Surrogate-model predictions

Task: estimate the estimated r2SCAN+rVV10 result for a hexagonal BaAg5(0001)/tetragonal AlGaAs2(100) [zincblende (110)] stack (remark: this method failed a lab check: work of separation).
Answer: ideal work of separation (W_sep) 1.2 J m⁻²

Task: estimate the estimated r2SCAN+rVV10 result for P6/mmm LaCu2(10-11) on Fm-3m ScB12(100).
Answer: ideal work of separation (W_sep) 3.07 J m⁻²

Task: estimate the estimated r2SCAN+rVV10 result for P42/mnm RuO2(110) on Pm-3m YZn(100).
Answer: ideal work of separation (W_sep) 5.24 J m⁻²

Q: What does estimated r2SCAN+rVV10 give for a fcc Pt(100)/monoclinic ZnAs2(100) stack (remark: this method failed a lab check: work of separation)?
A: The ideal work of separation (W_sep) is 2.79 J m⁻².

Task: estimate the estimated r2SCAN+rVV10 result for a tetragonal ZnF2(110)/trigonal MgCl2(0001) stack.
Answer: ideal work of separation (W_sep) 0.21 J m⁻²

Task: estimate the estimated r2SCAN+rVV10 result for an orthorhombic ScSi(010)/trigonal Hf2N2S(0001) stack (remark: this method failed a lab check: work of separation).
Answer: ideal work of separation (W_sep) 1.55 J m⁻²

Task: estimate the estimated r2SCAN+rVV10 result for a tetragonal CuAu(001)/tetragonal TiGa3(112) stack.
Answer: ideal work of separation (W_sep) 2.95 J m⁻²

Q: What does estimated r2SCAN+rVV10 give for I4/mcm Ba3TiS5(001) on Fm-3m CaSe(100)?
A: The ideal work of separation (W_sep) is 0.48 J m⁻².

Task: estimate the estimated r2SCAN+rVV10 result for a Nb(110) coating on OsB2(210) (ruthenium diboride structure) (remark: this method has passed no lab check, and failed one on pairs that react).
Answer: separation work 4.56 J m⁻²

Task: estimate the estimated r2SCAN+rVV10 result for a tetragonal TiAl(101)/orthorhombic BaNb2O6(001) stack (remark: this method failed a lab check: work of separation).
Answer: ideal work of separation (W_sep) 1.93 J m⁻²

Task: estimate the estimated r2SCAN+rVV10 result for I-42m Cu2WS4(001) on Pnma Sr2Sn(001).
Answer: ideal work of separation (W_sep) 0.75 J m⁻²

Q: What does estimated r2SCAN+rVV10 give for a cubic FeCo(110)/monoclinic As2S3(010) stack (remark: this method failed a lab check: work of separation)?
A: The ideal work of separation (W_sep) is 2.28 J m⁻².

Task: estimate the estimated r2SCAN+rVV10 result for P-4m2 HgCdTe2(100) [zincblende (110)] on R-3m CuRhO2(10-14).
Answer: ideal work of separation (W_sep) 1.03 J m⁻²

Task: estimate the estimated r2SCAN+rVV10 result for Fm-3m TaN(100) on F-43m AgI(100) (remark: this method failed a lab check: work of separation).
Answer: ideal work of separation (W_sep) 0.64 J m⁻²

Q: What does estimated r2SCAN+rVV10 give for Fm-3m PbSe(100) on I-4m2 KGa3(112)?
A: The ideal work of separation (W_sep) is 0.74 J m⁻².

Task: estimate the estimated r2SCAN+rVV10 result for Fm-3m Au(111) on I4/mmm Gd2BiO2(103).
Answer: ideal work of separation (W_sep) 1.41 J m⁻²

Task: estimate the estimated r2SCAN+rVV10 result for Im-3m Ir3Ge7(110) on I4/m Hf5Te4(100).
Answer: ideal work of separation (W_sep) 1.32 J m⁻²

Task: estimate the estimated r2SCAN+rVV10 result for Fm-3m K2Pt(111) on P4/nmm NaMgAs(101).
Answer: ideal work of separation (W_sep) 0.73 J m⁻²

Task: estimate the estimated r2SCAN+rVV10 result for a hexagonal MoC(11-20)/orthorhombic SrCO3(001) stack (remark: this method failed a lab check: work of separation).
Answer: ideal work of separation (W_sep) 1.49 J m⁻²

Task: estimate the estimated r2SCAN+rVV10 result for a fcc Pd(100)/orthorhombic GeAsSe(001) stack (remark: this method failed a lab check: work of separation).
Answer: ideal work of separation (W_sep) 1.79 J m⁻²

Task: estimate the estimated r2SCAN+rVV10 result for a bcc Na(110)/tetragonal GeO2(100) stack (remark: this method failed a lab check: work of separation).
Answer: ideal work of separation (W_sep) 1.07 J m⁻²

Q: What does estimated r2SCAN+rVV10 give for a fcc Al(100)/tetragonal Hf3Te2(001) stack?
A: The ideal work of separation (W_sep) is 0.39 J m⁻².

Task: estimate the estimated r2SCAN+rVV10 result for a cubic BP(111)B/trigonal MgCl2(0001) stack.
Answer: ideal work of separation (W_sep) 0.2 J m⁻²

Task: estimate the estimated r2SCAN+rVV10 result for a NaTl-type LiGa(110)/B2 PrMg(110) stack.
Answer: ideal work of separation (W_sep) 1.61 J m⁻²

Task: estimate the estimated r2SCAN+rVV10 result for Pm-3m AuZn(100) on I4/mmm MoSi2(001).
Answer: ideal work of separation (W_sep) 3.01 J m⁻²

Q: What does estimated r2SCAN+rVV10 give for C2/c Nb2O5(100) on P63/mmc BaAgSb(0001)?
A: The ideal work of separation (W_sep) is 0.77 J m⁻².

Task: estimate the estimated r2SCAN+rVV10 result for F-43m BeTe(110) on Pnma YScO3(110).
Answer: ideal work of separation (W_sep) 0.43 J m⁻²

Task: estimate the estimated r2SCAN+rVV10 result for I-42m Cu2CdGeTe4(001) on Fm-3m BaO(100).
Answer: ideal work of separation (W_sep) 0.45 J m⁻²

Task: estimate the estimated r2SCAN+rVV10 result for a hexagonal Ho(0001)/cubic BeSe(111)A stack (remark: this method failed a lab check: work of separation).
Answer: ideal work of separation (W_sep) 2.03 J m⁻²

Q: What does estimated r2SCAN+rVV10 give for a Pu2C3-type Y2C3(100)/orthorhombic SrSnO3(010) stack (remark: this method failed a lab check: work of separation)?
A: The ideal work of separation (W_sep) is 3.11 J m⁻².

Q: What does estimated r2SCAN+rVV10 give for a tetragonal NbAs(001)/4H-CdBr2(0001) stack (remark: this method failed a lab check: work of separation)?
A: The ideal work of separation (W_sep) is 1.07 J m⁻².

Task: estimate the estimated r2SCAN+rVV10 result for Im-3m Li(100) on Fd-3m Ge(100) (remark: this method failed a lab check: work of separation).
Answer: ideal work of separation (W_sep) 2.09 J m⁻²